Machine-learning estimates for real and hypothetical materials (not simulated directly)

| formula | space group | system | functional | electron affinity (EA) [eV] |
|---|---|---|---|---|
| Bi2TeS2(01-111) slab | R-3m | from the bulk band edges | ML-r2SCAN+rVV10 | 4.31 |